Surrogate-model predictions

* Cmcm Pd3Te2(010) grown on Pnma IrGe(001): ML-r²SCAN+rVV10 interface separation energy 2.2 J/m²
* Zn(0001) deposited on TaB(101): ML-r²SCAN+rVV10 (remark: this method has passed no lab check, and failed one on pairs that react) work of interfacial separation per unit area 2.67 J/m²
* Imm2 Cu2SnTe3(101) on P-3m1 HfSe2(0001): ML-r²SCAN+rVV10 (remark: this method failed a lab check: work of separation) interface separation energy 0.31 J/m²
* Pm-3n V3Sn(111) grown on R-3m Ge4As2Te7(0001): ML-r²SCAN+rVV10 (remark: this method failed a lab check: work of separation) interface separation energy 2.53 J/m²
* Sb(0001) on Si-ended Mo3Si(110) (A15 structure): ML-r²SCAN+rVV10 (remark: this method has passed no lab check, and failed one on pairs that react) work of interfacial separation per unit area 1.14 J/m²
* F-43m ZnSe(110) on P21/c Ba3As14(010): ML-r²SCAN+rVV10 interface separation energy 0.51 J/m²
* Fm-3m Rh(111) grown on Fm-3m Co2FeSi(111): ML-r²SCAN+rVV10 interface separation energy 4.95 J/m²
* I4/m Ti4O5(001) grown on Fm-3m TaN(100): ML-r²SCAN+rVV10 interface separation energy 1.76 J/m²
* Pmn21 WTe2(001) grown on Pbam Pb3O4(110): ML-r²SCAN+rVV10 (remark: this method failed a lab check: work of separation) interface separation energy 0.33 J/m²
* Pm-3m Ni3Ge(111) on P63/mmc Na3As(0001): ML-r²SCAN+rVV10 (remark: this method failed a lab check: work of separation) interface separation energy 0.9 J/m²
* Pbcn W2C(111) grown on Fm-3m Yb(100): ML-r²SCAN+rVV10 interface separation energy 2.71 J/m²
* Pt(111) deposited on Ta2C(01−12): ML-r²SCAN+rVV10 (remark: this method has passed no lab check, and failed one on pairs that react) work of interfacial separation per unit area 5.04 J/m²
* Pnnm PtGe2(010) grown on P63/mmc Hf2S(10-12): ML-r²SCAN+rVV10 interface separation energy 3.15 J/m²
* Cmce CoGe2(110) grown on P63/mmc Mg(10-10): ML-r²SCAN+rVV10 interface separation energy 1.97 J/m²
* Pm-3m VRh3(100) grown on Pnma PtSi(100): ML-r²SCAN+rVV10 interface separation energy 4.21 J/m²
* P-3m1 La2O3(0001) grown on Immm CsS(010): ML-r²SCAN+rVV10 interface separation energy 0.45 J/m²
* Fm-3m CaF2(111) grown on Fm-3m K2Te(111): ML-r²SCAN+rVV10 interface separation energy 0.21 J/m²
* I4/mmm Mn2Au(001) grown on I4/mmm PbF4(001): ML-r²SCAN+rVV10 (remark: this method failed a lab check: work of separation) interface separation energy 4.72 J/m²
* Au(001) deposited on Ta-ended Ta2N(10−11): ML-r²SCAN+rVV10 (remark: this method has passed no lab check, and failed one on pairs that react) work of interfacial separation per unit area 4.18 J/m²
* Pm-3m RuAl(111) grown on Pnma BaCu2Se2(101): ML-r²SCAN+rVV10 (remark: this method failed a lab check: work of separation) interface separation energy 2.57 J/m²
* P6/mmm YB2(10-11) grown on Fd-3m LaNi2(111): ML-r²SCAN+rVV10 interface separation energy 2.29 J/m²
* Fm-3m NbN(100) grown on P63/mmc SrAgP(10-14): ML-r²SCAN+rVV10 (remark: this method failed a lab check: work of separation) interface separation energy 0.98 J/m²
* I4/mcm Ni2B(101) grown on I4/mcm Ta2Si(101): ML-r²SCAN+rVV10 interface separation energy 4.68 J/m²
* I-43m Ca4Al6O13(100) grown on P-4m2 CdZnTe2(001) [zincblende (100)]: ML-r²SCAN+rVV10 interface separation energy 0.71 J/m²